Estimates from a network trained on simulations for materials that may not exist.

amorphous Hf0.51Zn0.23In0.14Si0.12Ox by ML-r2SCAN (remark: a learned potential made the glass) → static dielectric constant 15.6